## amorphous Al84Mg16 oxide
ML-r2SCAN with HSE06's shift results
remark: a learned potential made the glass; this method failed a lab check
predicted band gap energy by the Tauc method: 5.29 eV

## amorphous Si64Al32B4 oxynitride with 8% N
ML-r2SCAN with HSE06's shift results
remark: a learned potential made the glass; this method failed a lab check
predicted band gap energy by the Tauc method: 6.26 eV

## amorphous hafnium silicon tantalum oxide (Si/(Hf+Si+Ta) = 0.25, Ta/(Hf+Si+Ta) = 0.08)
ML-r2SCAN with HSE06's shift results
remark: a learned potential made the glass; this method failed a lab check
predicted band gap energy by the Tauc method: 5.34 eV

## amorphous zinc titanium oxide (Ti/(Zn+Ti) = 0.31)
ML-r2SCAN with HSE06's shift results
remark: a learned potential made the glass; this method failed a lab check
predicted band gap energy by the Tauc method: 3.80 eV

## amorphous hafnium yttrium lanthanum oxide (Y/(Hf+Y+La) = 0.31, La/(Hf+Y+La) = 0.28)
ML-r2SCAN with HSE06's shift results
remark: a learned potential made the glass; this method failed a lab check
predicted band gap energy by the Tauc method: 5.41 eV

## glassy HfO2-Lu2O3 (molar ratio 88.9:11.1)
ML-r2SCAN with HSE06's shift results
remark: a learned potential made the glass; this method failed a lab check
predicted band gap energy by the Tauc method: 5.49 eV

## amorphous Si42Al25B17Ca16 oxide
ML-r2SCAN with HSE06's shift results
remark: a learned potential made the glass; this method failed a lab check
predicted band gap energy by the Tauc method: 6.82 eV

## amorphous AlHfON (22.8 at.% Al, 17.2 at.% Hf, 43.3 at.% O and 16.8 at.% N)
ML-r2SCAN with HSE06's shift results
remark: a learned potential made the glass; this method failed a lab check
predicted band gap energy by the Tauc method: 4.17 eV

## amorphous SiAlSrON (31.5 at.% Si, 4.4 at.% Al, 4.4 at.% Sr, 30.4 at.% O and 29.2 at.% N)
ML-r2SCAN with HSE06's shift results
remark: a learned potential made the glass; this method failed a lab check
predicted band gap energy by the Tauc method: 5.08 eV

## amorphous As-Ca-In (11 at.% Ca and 6 at.% In, balance As)
ML-r2SCAN with HSE06's shift results
remark: a learned potential made the glass; this method failed a lab check
predicted band gap energy by the Tauc method: 1.14 eV

## amorphous S-Te (17 at.% Te, balance S)
ML-r2SCAN with HSE06's shift results
remark: a learned potential made the glass; this method failed a lab check
predicted band gap energy by the Tauc method: 1.57 eV

## amorphous As24Se48Ga16S12
ML-r2SCAN with HSE06's shift results
remark: a learned potential made the glass; this method failed a lab check
predicted band gap energy by the Tauc method: 1.55 eV

## amorphous Ta53Hf36W11 oxide
ML-r2SCAN with HSE06's shift results
remark: a learned potential made the glass; this method failed a lab check
predicted band gap energy by the Tauc method: 4.40 eV

## amorphous ZrSrYON (30.9 at.% Zr, 7.4 at.% Sr, 2.9 at.% Y, 29.4 at.% O and 29.4 at.% N)
ML-r2SCAN with HSE06's shift results
remark: a learned potential made the glass; this method failed a lab check
predicted band gap energy by the Tauc method: 3.03 eV

## amorphous aluminum titanium lanthanum oxide (Ti/(Al+Ti+La) = 0.17, La/(Al+Ti+La) = 0.17)
ML-r2SCAN with HSE06's shift results
remark: a learned potential made the glass; this method failed a lab check
predicted band gap energy by the Tauc method: 4.57 eV

## amorphous Hf-Ge-O (cation ratio Hf:Ge = 79:21)
ML-r2SCAN with HSE06's shift results
remark: a learned potential made the glass; this method failed a lab check
predicted band gap energy by the Tauc method: 5.31 eV

## amorphous tantalum aluminum niobium hafnium oxide (Al/(Ta+Al+Nb+Hf) = 0.22, Nb/(Ta+Al+Nb+Hf) = 0.12, Hf/(Ta+Al+Nb+Hf) = 0.11)
ML-r2SCAN with HSE06's shift results
remark: a learned potential made the glass; this method failed a lab check
predicted band gap energy by the Tauc method: 4.57 eV

## amorphous Te-Ge-Sb-Al (39 at.% Ge, 15 at.% Sb and 6 at.% Al, balance Te)
ML-r2SCAN with HSE06's shift results
remark: a learned potential made the glass; this method failed a lab check
predicted band gap energy by the Tauc method: 0.45 eV

## amorphous tantalum yttrium lanthanum oxide (Y/(Ta+Y+La) = 0.13, La/(Ta+Y+La) = 0.12)
ML-r2SCAN with HSE06's shift results
remark: a learned potential made the glass; this method failed a lab check
predicted band gap energy by the Tauc method: 4.79 eV

## amorphous TeTaBON (18.4 at.% Te, 12.9 at.% Ta, 2.7 at.% B, 51.4 at.% O and 14.5 at.% N)
ML-r2SCAN with HSE06's shift results
remark: a learned potential made the glass; this method failed a lab check
predicted band gap energy by the Tauc method: 3.26 eV

## amorphous tantalum titanium oxide (Ti/(Ta+Ti) = 0.34)
ML-r2SCAN with HSE06's shift results
remark: a learned potential made the glass; this method failed a lab check
predicted band gap energy by the Tauc method: 4.33 eV

## amorphous W72Sc28 oxynitride with 15% N
ML-r2SCAN with HSE06's shift results
remark: a learned potential made the glass; this method failed a lab check
predicted band gap energy by the Tauc method: 3.70 eV

## amorphous aluminum tantalum silicon oxide (Ta/(Al+Ta+Si) = 0.25, Si/(Al+Ta+Si) = 0.04)
ML-r2SCAN with HSE06's shift results
remark: a learned potential made the glass; this method failed a lab check
predicted band gap energy by the Tauc method: 5.05 eV

## amorphous As-Te-S-Zr (25 at.% Te, 20 at.% S and 19 at.% Zr, balance As)
ML-r2SCAN with HSE06's shift results
remark: a learned potential made the glass; this method failed a lab check
predicted band gap energy by the Tauc method: 1.13 eV